Surrogate-model predictions

crystal & theory & remark & separation work [J/m^2] \\
\hline
HfIr3 (111) grown on Ni3Si (111) & ML-predicted r2SCAN+rVV10 & - & 4.66 \\
Pm-3m TlBr(110) on P-3m1 AgScSe2(0001) & ML-predicted r2SCAN+rVV10 & - & 0.76 \\
V2AlC (0001) grown on GaAs (111)B & ML-predicted r2SCAN+rVV10 & this method failed a lab check: work of separation & 3.46 \\
Pm-3m VIr3(110) on C2/c Y2MoO6(100) & ML-predicted r2SCAN+rVV10 & this method failed a lab check: work of separation & 2.33 \\
ScAl3 (111) grown on LiCoO2 (0001) & ML-predicted r2SCAN+rVV10 & this method failed a lab check: work of separation & 0.98 \\
Fm-3m Al(111) on P-3m1 MgCl2(0001) & ML-predicted r2SCAN+rVV10 & this method failed a lab check: work of separation & 0.21 \\
Nb2C (201) grown on Mo2N (001) & ML-predicted r2SCAN+rVV10 & - & 4.54 \\
TaP (001) grown on HgCdO2 (100) & ML-predicted r2SCAN+rVV10 & this method failed a lab check: work of separation & 3.81 \\
Cu (100) grown on MgAs4 (100) & ML-predicted r2SCAN+rVV10 & this method failed a lab check: work of separation & 1.49 \\
Pm-3m TmTl(111) on I4/mmm TaNi2(110) & ML-predicted r2SCAN+rVV10 & - & 2.98 \\
Pt3Ge (101) grown on Ba3P2O8 (0001) & ML-predicted r2SCAN+rVV10 & this method failed a lab check: work of separation & 0.73 \\
PrMg2 (111) grown on cubic NbN (100) & ML-predicted r2SCAN+rVV10 & - & 2.13 \\
P63/mmc Cd(0001) on Fm-3m NaBr(110) & ML-predicted r2SCAN+rVV10 & this method failed a lab check: work of separation & 0.3 \\
Pnnm InS(010) on P21/m PbTi3O7(101) & ML-predicted r2SCAN+rVV10 & - & 0.86 \\
P (010) grown on LaTaO4 (100) & ML-predicted r2SCAN+rVV10 & - & 0.47 \\
Sb2Te (0001) grown on Ta5N6 (0001) & ML-predicted r2SCAN+rVV10 & - & 1.72 \\
Pb (100) grown on CaHCl (001) & ML-predicted r2SCAN+rVV10 & this method failed a lab check: work of separation & 0.22 \\
Pm-3n V3Si(110) on Pm-3m LuPd(110) & ML-predicted r2SCAN+rVV10 & - & 3.35 \\
TiW (100) [bcc (100)] grown on Au (100) & ML-predicted r2SCAN+rVV10 & - & 4.12 \\
TaC (100) grown on V3S (100) & ML-predicted r2SCAN+rVV10 & - & 2.88 \\
Bi (0001) grown on cubic C (111) & ML-predicted r2SCAN+rVV10 & this method failed a lab check: work of separation & 1.84 \\
BaMoO3 (100) grown on BaS3 (100) & ML-predicted r2SCAN+rVV10 & this method failed a lab check: work of separation & 1.23 \\
YPt3 (100) grown on InGaAs2 (100) [zincblende (110)] & ML-predicted r2SCAN+rVV10 & this method failed a lab check: work of separation & 2.64 \\
Im-3m Fe(100) on P4/nmm SrTiN2(001) & ML-predicted r2SCAN+rVV10 & this method failed a lab check: work of separation & 0.74 \\